Estimated by a model fitted to DFT

BAs, +1 state of Ta on interstitial sites, zinc-blende by surrogate HSE06 -> migration barrier 2.63 eV
crystalline InGaZnO4, with Ga and Zn ordered in rows, Ag_In substitution paired with a missing indium atom by estimated HSE06 -> binding energy at E_F = the conduction band's bottom -1.87 eV
bixbyite In2O3, single Na interstitial adjacent to a single C atom replacing O by ML-estimated HSE06 -> energy released by the reaction C_O(+4) + Na_i(+1) → C_O–Na_i(+5) -1.26 eV
rhombohedral LaAlO3, B_Al substitution next to a vacancy on the La site by ML-predicted HSE06 (remark: shallow levels aren't counted) -> ε(+1/0) − E_V 0.38 eV
wurtzite GaN, complex of a Fe atom occupying a Ga site and Zr replacing a Ga atom by ML-estimated HSE06 -> complex binding energy with E_F at the valence band's top 0.09 eV
cuprite Cu2O, N substituting for O next to S replacing an O atom by surrogate HSE06 (remark: shallow levels aren't counted) -> transition level above valence band (+1/0) 0.4 eV
diamond, B at a site normally held by C paired with an interstitial N atom at nearest-neighbour distance by estimated HSE06 -> binding energy (positive if they attract) (B_C(-1) + N_i(+1) → B_C–N_i(0)) 2.01 eV
ZnS (F-43m), Li atom at an interstitial site, q = +1, zinc-blende by ML-predicted r2SCAN -> migration enthalpy 0.58 eV
wurtzite BeO, oxygen vacancy beside a hafnium atom occupying a beryllium site by ML-HSE06 -> binding energy of the complex formed via Hf_Be(0) + v_O(-1) → Hf_Be–v_O(-1) 5.43 eV
beta-Ga2O3, N occupying one O site with the C-on-O substitution as its nearest neighbour by ML-estimated HSE06 -> binding energy evaluated at the conduction band's bottom 0.42 eV
AlN (P63mc), Cl migration by the vacancy mechanism, wurtzite, on N's site, paired with a vacancy of N, charge +3 by surrogate HSE06 -> migration barrier 4.51 eV
zincite (ZnO), Cl_O-Fe_i complex by ML-HSE06 -> binding energy (positive if they attract) (Cl_O(+1) + Fe_i(0) → Cl_O–Fe_i(+1)) -0.14 eV
β-Si3N4, complex of Al substituting for Si and the Nb-on-Si substitution at nearest-neighbour separation by ML-estimated HSE06 -> binding energy, neutral complex from neutral partners 3.27 eV
zinc-blende ZnSe, nearest-neighbour pair of substitutional Hf on the Zn site and P substituting for Zn by surrogate HSE06 -> binding energy associated with Hf_Zn(+2) + P_Zn(-1) → Hf_Zn–P_Zn(+1) 1.15 eV
α-quartz SiO2, Sr replacing a Si atom next to a Na atom at an interstitial site by estimated HSE06 -> association energy for Sr_Si(+1) + Na_i(+1) → Sr_Si–Na_i(+2) 0.26 eV
silicon, Pd-on-Si substitution adjacent to interstitial Si by ML-estimated HSE06 -> defect-pair binding energy for Pd_Si(0) + Si_i(+1) → Pd_Si–Si_i(+1) 2.34 eV
4H-SiC (P63mc), complex of a Ga atom occupying a Si site and a Cr_i interstitial by ML-HSE06 -> fixed-charge binding energy (q = +1) 1.41 eV
2H-WSe2 (P63/mmc), complex of the As_W substitutional defect and the P_Se substitutional defect at nearest-neighbour separation by ML-predicted HSE06 -> complex binding energy with E_F at the valence band's top 0.59 eV
MoS2, diffusing Sb interstitials carrying total charge -1, bulk 2H by ML-estimated r2SCAN -> energy barrier for diffusion (excluding formation) 1 eV
zinc-blende CdTe (F-43m), tellurium vacancy beside substitutional iron on the cadmium sublattice by estimated HSE06 (remark: shallow levels aren't counted) -> (+2/0) level measured from the valence band maximum 1.08 eV
tetragonal stannic oxide (#136), diffusion of interstitial vanadium, rutile, charge state +5 by surrogate r2SCAN -> migration barrier 0.64 eV
zircon-type ZrSiO4, Sc_Zr-W_Si complex by ML-predicted HSE06 -> binding energy associated with Sc_Zr(-1) + W_Si(0) → Sc_Zr–W_Si(-1) 0.21 eV
CuAu-I ordered InGaAs2 (P-4m2), complex of Lu on the In site and interstitial N, an ordered alloy by surrogate HSE06 -> binding energy for E_F pinned at mid-gap 0.39 eV
diamond-cubic Ge (Fd-3m), nearest-neighbour configuration of one Mn atom in an interstitial position and Te at a site normally held by Ge by estimated HSE06 (remark: shallow levels aren't counted) -> location of ε(+2/+1) above the valence band edge 0.43 eV